Estimates, from a fitted model

# ML-estimated average atomic volume [Å³]; ML-estimated thermal conductivity [W/(m K)]
KCuYGe2O7, 14.03 3.09
Gd4Ti(SO)4, 17.76 1.56
Cd5MnSi9Ba9O33, 14.97 2.10
BaCr4O6, 11.45 3.19
Y2CAg2O2, 15.38 4.08
KZr2N3, 14.98 9.8
VCoTe2O7, 13.17 1.71
La3SiSe1.98S0.02N3 (R-3), 19.88 2.58